# A fitted model's guesses for real and hypothetical materials

Hf2 O12 Tl1 V3 (R-3c), at 300 kelvin by ML-r2SCAN+U → lattice contribution to thermal conductivity in the isotopically pure limit 1.09 W/(m K)
Al2 Ge2 Ni2 O9 (P-3c1), at 300 kelvin by ML-r2SCAN+U → lattice contribution to thermal conductivity in the isotopically pure limit 18.3 W/(m K)